Estimates, from a fitted model

For each compound: ML-estimated band gap [electron volts]; ML-estimated atomic volume [Å³]; ML-estimated highest zone-centre phonon frequency [cm⁻¹]; ML-estimated melting temperature [K]; ML-estimated Debye temperature Θ_D [K]
Zn2TeWO7 4.13 13.91 930 1183 290
HgErCsSe3 2.47 30.4 220 1286 151
In0.51Ga0.8As0.2P0.49 0.86 22.3 330 876 263
Tl0.92Ag0.08Te3 0.52 33.0 160 684 132
Bi0.9Ga0.1I3 1.74 42.6 180 619 107
Ho3Co0.35Fe0.15SiS7 1.81 20.3 520 1626 297
CdYSe3 1.79 26.9 230 1388 204
KFe(Te2O5)2 2.56 15.74 790 993 270
Na0.5K0.5Cl 8.27 26.4 180 949 268
CoGe2S2N2 2.14 16.26 840 1275 360
Sn0.96Na0.04O 1.56 18.46 540 1129 284
RbFe(BO2)3 3.23 12.13 1500 1220 441
Ru3La2K2O10 0.52 13.35 720 1662 403
TmLiTe2 [No. 166] 1.90 28.0 210 1600 200
Er2EuS4 1.83 23.5 310 1881 266
Cs2NaErBr0.36Cl5.64 6.82 30.9 280 1057 187